# Properties predicted by machine learning for known or invented materials (not calculations)

VHfGe2B2 [Imma, No. 74], (110) face by ML-r2SCAN => electron work function 4.41 eV
Pd4Pt5 [I4/mmm], (301) surface by ML-RPBE => RPBE-calculated sulfur adsorption energy ΔE_S* -1.56 eV
In in the Co matrix (T = 900 K) by ML-r2SCAN => Gibbs free energy of grain boundary segregation -0.67 eV
CaxPb1−xHfO3 (x = 0.5)/LaxY1−xLuO3 (x = 0.5) heterojunction on a (001) Ca0.5Pb0.5HfO3 substrate by an ML model of a dielectric-dependent hybrid+SOC (remark: this method failed a lab check) => CBO (La0.5Y0.5LuO3 relative to Ca0.5Pb0.5HfO3) 1.61 eV
TbFeIr intermetallic [Cmcm, No. 63], (112) face by ML-r2SCAN => electron work function 3.52 eV
CdZn4Nd20S5O38 [P321, No. 150], H interstitial defect (H(i)), in the growth that favours it most by ML-r2SCAN with HSE06 band edges (remark: further charges may be stable) => formation energy for EF in the middle of the band gap 0.77 eV
a-Al0.77Y0.23O1.245N0.17 by ML-r2SCAN (remark: a learned potential made the glass) => E_form -3.01 eV per atom
PrKSi3As4Se3 [P4/nbm, No. 125] by ML-r2SCAN => r2SCAN-BTE orientationally averaged lattice thermal conductivity at 300 K in the isotopically pure limit 1.77 W/(m·K)
6H-SiC(000-1) covered by yttrium monoselenide by ML-r2SCAN => specific interface energy γi 1.48 J/m^2
amorphous Mg72Si28 oxynitride with 12% N by ML-r2SCAN (remark: a learned potential made the glass) => E_form -2.64 eV per atom
CuHgUI6 (copper mercury uranium iodide) [C2, No. 5], neutral I monovacancy (V(I)), I-rich by ML-r2SCAN+rVV10 => formation energy 1.72 eV
Ba6Zr2IrO12 [Pbam] by ML-r2SCAN => formation enthalpy -2.97 eV per atom
Sr3LaY16Cu4 [I4mm] by ML-r2SCAN => formation enthalpy 0.00 eV per atom
sodium bromide (100) [Fm-3m] on cuprous oxide (110) [Pn-3m] by ML-r2SCAN+rVV10 (remark: this method failed a lab check) => work of interfacial separation 0.76 J/m^2
Hf2Ni4ZnGa3 intermetallic [P-4m2, No. 115] by ML-r2SCAN => bulk modulus 158 GPa
ZrN on ZnTe(001) by ML-r2SCAN => specific interface energy γi 1.05 J/m^2